At the ML-r2SCAN+rVV10 level, melt-quenched amorphous (SiO2)0.62(ZrO2)0.31(B2O3)0.07 (remark: a learned potential made the glass) shows an E of 66 GPa.
At the ML-r2SCAN+rVV10 level, a neutral missing Cu atom (Va_{Cu}) in K2CuVS4 [P-31c] (under copper-rich conditions) shows a ΔEf of 1.46 eV.
According to ML-r2SCAN, a (021) slab of Ca5Ga2Bi6 [Pbam] has a work function φ of 3.86 eV.
According to an ML model of a dielectric-dependent hybrid+SOC, NaNbO3/Sr0.5Pb0.5SnO3 on LaScO3(001) (remark: this method failed a lab check) has a barrier height for holes going from NaNbO3 to Sr0.5Pb0.5SnO3 of -0.29 eV.
At the ML-r2SCAN+rVV10 on a learned potential's paths level, S vacancy (v_{S}) diffusion in HfSn2S6 [P-31m] (ion charge: 1, path: the easiest) shows a diffusion energy barrier of 1.35 eV.
At the ML-r2SCAN+rVV10 level, Tl2Mg3Cl8 [C2/m] (for T = 300 K) shows an isotope-pure lattice thermal conductivity (LTC) of 0.97 W/(m·K).
At the ML-r2SCAN+rVV10 with HSE06 band edges level, C2/m As2Te3(001) on P3221 SiO2(10-11), fit 3 shows a barrier height for holes going from As2Te3 to SiO2 of 4.12 eV.
According to ML-r2SCAN, melt-quenched amorphous (HfO2)0.82(TeO2)0.18 (remark: a learned potential made the glass) has a static dielectric constant ε0 of 18.4.